Values estimated by a neural network for possibly hypothetical materials.

At the ML-r2SCAN+rVV10 level, single-layer antimony telluride on a palladium(100) electrode shows a work per unit area to rigidly separate the interface of 2.4 J/m2.

According to ML-r2SCAN+rVV10 with HSE06 band edges, tetragonal barium tungstate (001)/α-GaGeTe(0001) has a valence band offset ΔEv (positive if lower in GaGeTe) of -3.3 eV.